Surrogate-model predictions

ZnTe (zinc telluride), migration of the phosphorus interstitial, q=+1
functional: estimated DFT (r2SCAN)
migration barrier: 0.52 eV

orthorhombic nickel monosilicide (Pnma), V(Ni)-mediated As(Ni) diffusion
functional: surrogate DFT (r2SCAN)
migration barrier: 2.25 eV